# Predictions of a model fitted to DFT for known or invented materials

According to ML-r2SCAN, quasi-harmonic to first order, Lu3Cu3Bi4 in I-43d has a direction-averaged linear expansion coefficient α_L(300 K) computed with the r2SCAN functional of 16 10⁻⁶/K. At the ML-r2SCAN, quasi-harmonic to first order level, Ga5Al5Ca8As2 in R-3m, rhombohedral shows a direction-averaged linear expansion coefficient α_L(300 K) computed with the r2SCAN functional of 15 10⁻⁶/K. At the ML-r2SCAN level, NbTiC2 in C2/m, monoclinic shows a mean linear CTE at room temperature of 6 10⁻⁶/K. According to ML-r2SCAN, La4Cu4O9 in Pmm2 has a mean linear CTE at room temperature of 10 10⁻⁶/K. According to ML-r2SCAN, Ga2Hf6B in P-62m, hexagonal has a mean linear CTE at room temperature of 8 10⁻⁶/K. According to ML-r2SCAN, Zn4Cu7Ge in P-1, triclinic has a mean linear CTE at room temperature of 19 10⁻⁶/K. According to ML-r2SCAN, quasi-harmonic to first order, CoY5Sb2 in Pbam, orthorhombic has a direction-averaged linear expansion coefficient α_L(300 K) computed with the r2SCAN functional of 11 10⁻⁶/K. According to ML-r2SCAN+rVV10, quasi-harmonic to first order, ordered Hg0.5Zn0.5Te in P-4m2, tetragonal has a direction-averaged linear expansion coefficient α_L(300 K) computed with the r2SCAN functional of 7 10⁻⁶/K. According to ML-r2SCAN, Ti4P3O in P6/mmm, hexagonal has a mean linear CTE at room temperature of 9 10⁻⁶/K. At the ML-r2SCAN level, WN in I41/amd, tetragonal shows a mean linear CTE at room temperature of 5 10⁻⁶/K. At the ML-r2SCAN level, kesterite-type SnHgCu2S4 shows a mean linear CTE at room temperature of 10 10⁻⁶/K. At the ML-r2SCAN level, NbTi7C8 in Fm-3m, cubic shows a mean linear CTE at room temperature of 6 10⁻⁶/K. According to ML-r2SCAN, ZrYGe2 in P21/m, monoclinic has a mean linear CTE at room temperature of 10 10⁻⁶/K. According to ML-r2SCAN, Rh3Ti2Sc in R-3c, rhombohedral has a mean linear CTE at room temperature of 9 10⁻⁶/K. At the ML-r2SCAN level, ordered inverse spinel TiZn2O4 shows a mean linear CTE at room temperature of 9 10⁻⁶/K. At the ML-r2SCAN, quasi-harmonic to first order level, AlRhCa2 in R3m, rhombohedral shows a direction-averaged linear expansion coefficient α_L(300 K) computed with the r2SCAN functional of 15 10⁻⁶/K. According to ML-r2SCAN, AmCuOS in P4/nmm, tetragonal has a mean linear CTE at room temperature of 16 10⁻⁶/K. According to ML-r2SCAN+rVV10, quasi-harmonic to first order, RuTlCa2O6 in Pc, monoclinic has a direction-averaged linear expansion coefficient α_L(300 K) computed with the r2SCAN functional of 8 10⁻⁶/K. According to ML-r2SCAN, FeY2C in Immm, orthorhombic has a mean linear CTE at room temperature of 7 10⁻⁶/K. At the ML-r2SCAN level, Ir2Y2O7 in C2/m, monoclinic shows a mean linear CTE at room temperature of 3 10⁻⁶/K. According to ML-r2SCAN, quasi-harmonic to first order, RuIrO3 in P2/m has a direction-averaged linear expansion coefficient α_L(300 K) computed with the r2SCAN functional of 4 10⁻⁶/K. At the ML-r2SCAN, quasi-harmonic to first order level, HgPt in P63/mmc, hexagonal shows a direction-averaged linear expansion coefficient α_L(300 K) computed with the r2SCAN functional of 16 10⁻⁶/K. At the ML-r2SCAN+rVV10, quasi-harmonic to first order level, AgCa16Ge3AsP6 in P-1, triclinic shows a direction-averaged linear expansion coefficient α_L(300 K) computed with the r2SCAN functional of 13 10⁻⁶/K. According to ML-r2SCAN, PtCr4W in F-43m, cubic has a mean linear CTE at room temperature of 7 10⁻⁶/K.